Estimates for ideal, clean interfaces

## Pnma NaMgF3(010) on Fm-3m NaCl(110)
estimated r²SCAN+rVV10 results
ideal work of separation: 0.55 J m⁻²